At the ML-r2SCAN+rVV10 level, I4/mmm In(110) on Fm-3m CaS(100) (remark: this method failed a lab check) shows an ideal work of separation of 0.48 J m-2.

At the ML-r2SCAN+rVV10 level, orthorhombic NiSb2 (010)/rhombohedral AlF3 (01-12) (remark: this method failed a lab check) shows an ideal work of separation of 0.32 J m-2.

At the ML-r2SCAN+rVV10 level, cubic Na2O (111)/rhombohedral Bi2Te3 (0001) (remark: this method failed a lab check) shows an ideal work of separation of 0.29 J m-2.

According to ML-r2SCAN+rVV10, cubic TbTe (100)/monoclinic AlGa3N4 (010) [wurtzite (11-20)] (remark: this method failed a lab check) has an ideal work of separation of 1.30 J m-2.

According to ML-r2SCAN+rVV10, P-6m2 WC(10-10) on P21/c Ba2Bi2O5(100) (remark: this method failed a lab check) has an ideal work of separation of 1.08 J m-2.

At the ML-r2SCAN+rVV10 level, Fm-3m Au(111) on P-4m2 Si3Ge(210) [diamond structure (310)] (remark: this method failed a lab check) shows an ideal work of separation of 2.27 J m-2.

According to ML-r2SCAN+rVV10, orthorhombic GeS (001)/SiO2 (001) (I-42d), lattice match 2 (remark: this method failed a lab check) has an ideal work of separation of 1.09 J m-2.

At the ML-r2SCAN+rVV10 level, cubic TiIr3 (100)/cubic NiSi2 (110) (remark: this method failed a lab check) shows an ideal work of separation of 5.10 J m-2.

At the ML-r2SCAN+rVV10 level, cubic HoMg (100)/orthorhombic BaPdS2 (010) (remark: this method failed a lab check) shows an ideal work of separation of 2.99 J m-2.

At the ML-r2SCAN+rVV10 level, tetragonal BaNb7O9 (001)/cubic GaAs (100), lattice match 2 (remark: this method failed a lab check) shows an ideal work of separation of 1.01 J m-2.

At the ML-r2SCAN+rVV10 level, tetragonal NbIr (110)/hexagonal Mo2GaC (10-10) (remark: this method failed a lab check) shows an ideal work of separation of 3.56 J m-2.

According to ML-r2SCAN+rVV10, tetragonal TaO2 (100)/orthorhombic LaYO3 (110) (remark: this method failed a lab check) has an ideal work of separation of 1.97 J m-2.

According to ML-r2SCAN+rVV10, C2/m Al2O3(100) on Pm-3m LuMg(100) (remark: this method failed a lab check) has an ideal work of separation of 1.36 J m-2.

According to ML-r2SCAN+rVV10, tetragonal YPO4 (110)/cubic KCl (100) (remark: this method failed a lab check) has an ideal work of separation of 0.35 J m-2.

According to ML-r2SCAN+rVV10, hexagonal MoP (0001)/cubic CaO (100), lattice match 2 (remark: this method failed a lab check) has an ideal work of separation of 1.21 J m-2.

At the ML-r2SCAN+rVV10 level, Pm-3m ZrRu(110) on Fd-3m HfW2(111) (remark: this method failed a lab check) shows an ideal work of separation of 5.42 J m-2.

At the ML-r2SCAN+rVV10 level, orthorhombic Si2CN4 (100)/tetragonal CdSnAs2 (110) (remark: this method failed a lab check) shows an ideal work of separation of 0.82 J m-2.

According to ML-r2SCAN+rVV10, Pnma Ca2Sn(001) on P63/mmc MoTe2(0001) (remark: this method failed a lab check) has an ideal work of separation of 0.56 J m-2.

At the ML-r2SCAN+rVV10 level, orthorhombic InS (010)/cubic BAs (111)B, lattice match 3 (remark: this method failed a lab check) shows an ideal work of separation of 1.45 J m-2.

At the ML-r2SCAN+rVV10 level, orthorhombic Ir3Si4 (100)/tetragonal GeO2 (110) (remark: this method failed a lab check) shows an ideal work of separation of 1.78 J m-2.

At the ML-r2SCAN+rVV10 level, trigonal Sb2Te (0001)/orthorhombic InS (010) (remark: this method failed a lab check) shows an ideal work of separation of 0.35 J m-2.

At the ML-r2SCAN+rVV10 level, hexagonal Re (0001)/cubic NaI (100) (remark: this method failed a lab check) shows an ideal work of separation of 0.64 J m-2.

According to ML-r2SCAN+rVV10, orthorhombic SiS2 (110)/rhombohedral Ga2O3 (10-11) (remark: this method failed a lab check) has an ideal work of separation of 0.28 J m-2.

At the ML-r2SCAN+rVV10 level, orthorhombic ZrGeTe4 (010)/orthorhombic YGe3 (010) (remark: this method failed a lab check) shows an ideal work of separation of 1.36 J m-2.